Approximate values from a learned model.

[ML-r2SCAN+rVV10] Ce(111) on IrO2(110) (rutile structure) (remark: this method failed a lab check): W_sep = 5.25 J/m^2
[ML-r2SCAN+rVV10] film of Na(110) on ZrC(001) (rock salt structure) (remark: this method failed a lab check): W_sep = 0.87 J/m^2
[ML-r2SCAN+rVV10] film of Ag(001) on NaTaO3(120) (orthorhombic perovskite structure) (remark: this method failed a lab check): W_sep = 0.49 J/m^2
[ML-r2SCAN+rVV10] film of Au(111) on W5Si3(101) (W5Si3 structure) (remark: this method failed a lab check): W_sep = 2.90 J/m^2
[ML-r2SCAN+rVV10] film of RuAl(110) on La2SiO5(100) (X1 oxyorthosilicate structure) (remark: this method failed a lab check): W_sep = 1.14 J/m^2
[ML-r2SCAN+rVV10] film of CoAl(110) on TiO2(001) (anatase structure) (remark: this method failed a lab check): W_sep = 1.43 J/m^2
[ML-r2SCAN+rVV10] film of Au(001) on MgCO3(10−14) (calcite structure) (remark: this method failed a lab check): W_sep = 0.47 J/m^2
[ML-r2SCAN+rVV10] film of Re(0001) on NiGe(210) (MnP structure) (remark: this method failed a lab check): W_sep = 3.34 J/m^2